## Ca4Cu2Br5Cl5(110) surface (P-421c)
ML-r2SCAN+rVV10 results
E_vac − E_VBM: 5.5 eV

## Hg8Zn3Mn2S13(21-2) surface (P-1)
ML-r2SCAN+U results
E_vac − E_VBM: 5.8 eV

## Ra2Zn3H10(10-1) surface (C2/m)
ML-r2SCAN results
E_vac − E_VBM: 5.4 eV

## KFeOS (Cmcm), (010) surface
ML-r2SCAN+rVV10 results
E_vac − E_VBM: 4.6 eV

## In2GaN3(110) surface (Cmc21)
ML-r2SCAN+rVV10 results
E_vac − E_VBM: 5.6 eV

## Ag2ZnF4(101) surface (I-42m)
ML-r2SCAN results
E_vac − E_VBM: 6.8 eV

## Cs3AsTe3(11-1) surface (C2/c)
ML-r2SCAN+rVV10 results
E_vac − E_VBM: 3.8 eV

## Rb2Sn2O3 (P42/nnm), (100) surface
ML-r2SCAN results
E_vac − E_VBM: 3.0 eV

## rubidium trisulfide (Rb2S3) (Cmc21), (110)-oriented surface
ML-r2SCAN+rVV10 results
E_vac − E_VBM: 3.7 eV

## LuGaCl6(010) surface (P1)
ML-r2SCAN results
E_vac − E_VBM: 8.4 eV

## BaAl2Rh2O7(100) surface (C2/c)
ML-r2SCAN results
E_vac − E_VBM: 2.4 eV

## Mg3CaN2F2(100) surface (Imm2)
ML-r2SCAN+rVV10 results
E_vac − E_VBM: 3.7 eV

## W2MoSe6(11-20) surface (P3m1)
ML-r2SCAN results
E_vac − E_VBM: 5.0 eV

## phosphorus pentabromide (PBr5) (P63/mmc), (10-10)-oriented surface
ML-r2SCAN+rVV10 results
E_vac − E_VBM: 6.6 eV

## CsLiHgTe2(111) surface (I-4m2)
ML-r2SCAN+rVV10 results
E_vac − E_VBM: 4.3 eV

## Li3Rh2NpSe6(10-1) surface (C2/m)
ML-r2SCAN+rVV10 results
E_vac − E_VBM: 4.8 eV

## Ga3AlSe6(110) surface (Cmc21)
ML-r2SCAN+rVV10 results
E_vac − E_VBM: 6.0 eV

## NiMnB2O5 (P-1), (10-2) surface
ML-r2SCAN+U results
E_vac − E_VBM: 5.4 eV

## CaZn2N2(01-11) surface (P-3m1)
ML-r2SCAN+rVV10 results
E_vac − E_VBM: 3.4 eV

## AlInGa2Sb4(10-10) surface (P63mc)
ML-r2SCAN+rVV10 results
E_vac − E_VBM: 4.8 eV

## LiTaN2(010) surface (Pnma)
ML-r2SCAN results
E_vac − E_VBM: 5.2 eV

## NdAlN3H3 (P63/m), (10-10) surface
ML-r2SCAN results
remark: 4f levels left out
E_vac − E_VBM: 4.2 eV

## cadmium orthovanadate (Cd3V2O8) (C2/m), (20-1)-oriented surface
ML-r2SCAN results
E_vac − E_VBM: 7.1 eV

## YVRh2Sb2 (Pmn21), (120) surface
ML-r2SCAN results
E_vac − E_VBM: 4.0 eV

## iron tungstate (FeWO4) (Pbcn), (001)-oriented surface
ML-r2SCAN results
E_vac − E_VBM: 5.1 eV

## K2GeAs2(010) surface (Ibam)
ML-r2SCAN+rVV10 results
E_vac − E_VBM: 3.0 eV

## (NH4)2HfBr6(100) surface (Fm-3m)
ML-r2SCAN+rVV10 results
E_vac − E_VBM: 6.7 eV

## LiNdSe2(10-10) surface (R-3m)
ML-r2SCAN+rVV10 results
remark: 4f levels left out
E_vac − E_VBM: 5.4 eV

## potassium oxide (K2O) (P63/mmc), (0001)-oriented surface
ML-r2SCAN+rVV10 results
E_vac − E_VBM: 1.6 eV

## Li3InP2(110) surface (I-42d)
ML-r2SCAN+rVV10 results
E_vac − E_VBM: 4.5 eV

## Rb2Zn(PO4)(OH) (P21/c), (11-1) surface
ML-r2SCAN results
E_vac − E_VBM: 4.9 eV

## NaBaTaO4(001) surface (P4/nmm)
ML-r2SCAN results
E_vac − E_VBM: 4.4 eV